Machine-learning estimates, not calculations

When a complex of a Ta-for-Be substitution and a F interstitial in wurtzite BeO is calculated with estimated hybrid DFT (HSE06) (remark: shallow levels aren't counted), the transition level above valence band (-2/-4) is 9.2 eV. We ran ML-estimated hybrid DFT (HSE06) on S migration by the interstitial mechanism in YOF [R-3m] (rhombohedral, charge +2) and found that its migration barrier is 1.54 eV. When a complex of a Sb-for-C substitution and a Sc-for-Si substitution in 4H-CSi is calculated with ML-hybrid DFT (HSE06), the binding energy (positive if they attract) (Sb_C(+2) + Sc_Si(0) → Sb_C–Sc_Si(+2)) is 1.26 eV. We ran ML-estimated DFT (r2SCAN) on W_i diffusion in In2O3 [Ia-3] (bixbyite, q=+6) and found that its migration barrier is 1.78 eV. When Mo_i diffusion in OZn [P6_3mc] (wurtzite, q=+2) is calculated with estimated hybrid DFT (HSE06), the migration barrier is 1.07 eV. We ran surrogate DFT (r2SCAN) on Se_i diffusion in MgO [Fm-3m] (rock-salt, q=+2) and found that its migration barrier is 1.21 eV. We ran ML-hybrid DFT (HSE06) on a complex of a P-for-Sn substitution and an Y-for-Sn substitution in α-OSn [P4/nmm] and found that its binding energy (positive if they attract) (between neutral defects) is 0.86 eV. When a complex of a C-for-P substitution and a Fe interstitial in zinc-blende InP [F-43m] is calculated with ML-hybrid DFT (HSE06) (remark: shallow levels aren't counted), the transition level below conduction band (+1/0) is 0.64 eV. When O on C's site next to interstitial C in C [Fd-3m] is calculated with estimated hybrid DFT (HSE06), the binding energy (positive if they attract) (Fermi level at the valence band's top) is 3.48 eV. When O on P's site next to interstitial Na in zinc-blende GaP [F-43m] is calculated with ML-hybrid DFT (HSE06) (remark: shallow levels aren't counted), the transition level above valence band (+2/0) is 0.82 eV. When a complex of a Li interstitial and a Ni interstitial in monoclinic O2Zr is calculated with ML-predicted hybrid DFT (HSE06) (remark: shallow levels aren't counted), the transition level above valence band (0/-1) is 4.91 eV. We ran ML-hybrid DFT (HSE06) on a complex of a Ga-for-Ge substitution and a Mg-for-Si substitution in zinc-blende Si0.5Ge0.5 [F-43m] (ordered alloy) and found that its binding energy (positive if they attract) (Ga_Ge(-1) + Mg_Si(-1) → Ga_Ge–Mg_Si(-2)) is -0.25 eV. We ran surrogate hybrid DFT (HSE06) on Mg on Si's site next to Si on O's site in alpha-quartz SiO2 [P3221] (remark: shallow levels aren't counted) and found that its transition level above valence band (-2/-3) is 6.91 eV. We ran ML-estimated hybrid DFT (HSE06) on a complex of a Na-for-Ga substitution and a Si-for-N substitution in hexagonal GaN (remark: shallow levels aren't counted) and found that its transition level below conduction band (+3/+1) is 1.99 eV. When a complex of a Li-for-In substitution and a Si-for-Zn substitution in GaInO4Zn [P2/m] (ordered alloy) is calculated with ML-hybrid DFT (HSE06), the binding energy (positive if they attract) (Fermi level at the valence band's top) is 0.04 eV. When Mg on Ga's site next to interstitial Cu in beta-Ga2O3 [C2/m] is calculated with estimated hybrid DFT (HSE06), the binding energy (positive if they attract) (Mg_Ga(0) + Cu_i(+2) → Mg_Ga–Cu_i(+2)) is 0.6 eV. When Sb on Ge's site next to interstitial K in diamond-cubic Ge [Fd-3m] is calculated with ML-predicted hybrid DFT (HSE06), the binding energy (positive if they attract) (Sb_Ge(+1) + K_i(+1) + 2 e⁻ → Sb_Ge–K_i(0)) is -0.07 eV. We ran ML-hybrid DFT (HSE06) on a complex of a Nb-for-Ga substitution and a Re-for-Ga substitution in cubic AsGa and found that its binding energy (positive if they attract) (Nb_Ga(0) + Re_Ga(0) → Nb_Ga–Re_Ga(0)) is 0.31 eV. We ran estimated hybrid DFT (HSE06) on a complex of a Zr-for-Y substitution and a K interstitial in cubic O3Y2 (remark: shallow levels aren't counted) and found that its transition level above valence band (+2/+1) is 4.81 eV. We ran estimated hybrid DFT (HSE06) on a complex of a Si-for-B substitution and a C interstitial in h-BN (remark: shallow levels aren't counted) and found that its transition level above valence band (0/-1) is 2.7 eV. We ran ML-estimated hybrid DFT (HSE06) on C on O's site next to W on Hf's site in HfO2 [Pca21] and found that its binding energy (positive if they attract) (between neutral defects) is 3.14 eV. We ran surrogate hybrid DFT (HSE06) on Sc on Zr's site next to interstitial Mn in HfZrO4 [Pc] (an ordered alloy) and found that its binding energy (positive if they attract) (between neutral defects) is 3.32 eV. We ran ML-hybrid DFT (HSE06) on C on O's site next to S on O's site in rutile GeO2 [P42/mnm] (remark: shallow levels aren't counted) and found that its transition level above valence band (0/-1) is 2.93 eV. When a complex of a Hf-for-Al substitution and a Zr-for-Al substitution in theta-Al2O3 [C2/m] is calculated with ML-predicted hybrid DFT (HSE06), the binding energy (positive if they attract) (Hf_Al(-1) + Zr_Al(0) → Hf_Al–Zr_Al(-1)) is 1.43 eV. We ran ML-estimated hybrid DFT (HSE06) on a complex of a Be-for-Al substitution and an Y-for-Al substitution in rhombohedral AlLaO3 and found that its binding energy (positive if they attract) (Be_Al(+1) + Y_Al(0) → Be_Al–Y_Al(+1)) is 0.64 eV. We ran estimated hybrid DFT (HSE06) on a complex of a La-for-Al substitution and a P-for-N substitution in 2H-AlN and found that its binding energy (positive if they attract) (La_Al(0) + P_N(+2) → La_Al–P_N(+2)) is 1.03 eV. We ran surrogate hybrid DFT (HSE06) on a complex of an As-site vacancy and an O interstitial in cubic AsB (remark: shallow levels aren't counted) and found that its transition level above valence band (0/-1) is 1.21 eV. When a complex of a N-for-S substitution and a Mo-site vacancy in molybdenite (MoS2) [P6_3/mmc] is calculated with ML-hybrid DFT (HSE06), the binding energy (positive if they attract) (N_S(-1) + v_Mo(-2) → N_S–v_Mo(-3)) is -0.59 eV. When Mn_i diffusion in N2OSi2 [Cmc2_1] (orthorhombic, q=+2) is calculated with ML-hybrid DFT (HSE06), the migration barrier is 0.48 eV. We ran ML-estimated DFT (r2SCAN) on S_i diffusion in Cu2O [Pn-3m] (cuprite, q=+2) and found that its migration barrier is 0.91 eV. We ran estimated DFT (r2SCAN) on Ge_i diffusion in Al5O12Y3 [Ia-3d] (garnet, q=+4) and found that its migration barrier is 1.43 eV. When a complex of a C-for-Zn substitution and a Se-site vacancy in cubic SeZn is calculated with ML-estimated hybrid DFT (HSE06) (remark: shallow levels aren't counted), the transition level above valence band (0/-2) is 2.19 eV.